According to ML-r²SCAN, amorphous Sb13Ge4Se83 (remark: a learned potential made the glass) has an ε(0) of 12.8. According to ML-r²SCAN, a-Al–Na–O (33 at.% Al, 11.6 at.% Na and 55.4 at.% O) (remark: a learned potential made the glass) has an ε(0) of 7.7. According to ML-r²SCAN, amorphous Sb76Pb24 oxide (remark: a learned potential made the glass) has an ε(0) of 16.7. At the ML-r²SCAN level, a-GaSiSe (atomic ratio Ga:Si:Se = 6:33:61) (remark: a learned potential made the glass) shows an ε(0) of 6.94. At the ML-r²SCAN level, a-Ba–Si–Pb–Ti–O (22.4 at.% Ba, 9.5 at.% Si, 6.9 at.% Pb, 4.3 at.% Ti and 56.9 at.% O) (remark: a learned potential made the glass) shows an ε(0) of 14.1. According to ML-r²SCAN, amorphous Sb33Ge16Se51 (remark: a learned potential made the glass) has an ε(0) of 22.9. According to ML-r²SCAN, a-Hf–Sc–Ti–O (15.5 at.% Hf, 11.6 at.% Sc, 8.1 at.% Ti and 64.7 at.% O) (remark: a learned potential made the glass) has an ε(0) of 21.7. At the ML-r²SCAN level, a-Al–Zn–O (38.1 at.% Al, 2.4 at.% Zn and 59.5 at.% O) (remark: a learned potential made the glass) shows an ε(0) of 8.7. At the ML-r²SCAN level, a-GeSbTeSe (atomic ratio Ge:Sb:Te:Se = 11:30:43:16) (remark: a learned potential made the glass) shows an ε(0) of 37.5. According to ML-r²SCAN, a-Ta–Zr–Al–O (19.5 at.% Ta, 8.5 at.% Zr, 2.4 at.% Al and 69.5 at.% O) (remark: a learned potential made the glass) has an ε(0) of 18.7. At the ML-r²SCAN level, a-Si–Nb–Ta–O (18.7 at.% Si, 9.4 at.% Nb, 3.1 at.% Ta and 68.8 at.% O) (remark: a learned potential made the glass) shows an ε(0) of 7.7. At the ML-r²SCAN level, a-TiNH (atomic ratio Ti:N:H = 46:48:6, ρ = 1.821 g/cm³) (remark: a learned potential made the glass) shows an ε(0) of 21.2. At the ML-r²SCAN level, a-Lu–Si–O (19 at.% Lu, 17.5 at.% Si and 63.5 at.% O) (remark: a learned potential made the glass) shows an ε(0) of 9.4. According to ML-r²SCAN, amorphous Si54Ge24Al22 oxide (remark: a learned potential made the glass) has an ε(0) of 4.85. According to ML-r²SCAN, amorphous Si93Zr7 oxynitride with 41% N (remark: a learned potential made the glass) has an ε(0) of 6.54. At the ML-r²SCAN level, a-Bi–Te–O (34.4 at.% Bi, 4.7 at.% Te and 60.9 at.% O) (remark: a learned potential made the glass) shows an ε(0) of 26.0. According to ML-r²SCAN, a-La–Y–O–N (32.6 at.% La, 8.7 at.% Y, 52.3 at.% O and 6.5 at.% N) (remark: a learned potential made the glass) has an ε(0) of 25.5. At the ML-r²SCAN level, a-GeTeSe (atomic ratio Ge:Te:Se = 30:55:15) (remark: a learned potential made the glass) shows an ε(0) of 21.5. According to ML-r²SCAN, a-Sr–Hf–O (38.9 at.% Sr, 7.4 at.% Hf and 53.7 at.% O) (remark: a learned potential made the glass) has an ε(0) of 14.3. According to ML-r²SCAN, amorphous Zr66Ga34 oxynitride with 50% N (remark: a learned potential made the glass) has an ε(0) of 24.3. At the ML-r²SCAN level, a-SiAsSe (atomic ratio Si:As:Se = 16:9:75) (remark: a learned potential made the glass) shows an ε(0) of 7.19. According to ML-r²SCAN, amorphous La85Si15 oxide (remark: a learned potential made the glass) has an ε(0) of 23.5. According to ML-r²SCAN, a-Ta–Lu–Hf–O (15.8 at.% Ta, 13.2 at.% Lu, 3.9 at.% Hf and 67.1 at.% O) (remark: a learned potential made the glass) has an ε(0) of 17.1. According to ML-r²SCAN, a-Al–Hf–Si–O (16.2 at.% Al, 10.1 at.% Hf, 9.7 at.% Si and 64 at.% O) (remark: a learned potential made the glass) has an ε(0) of 9.4.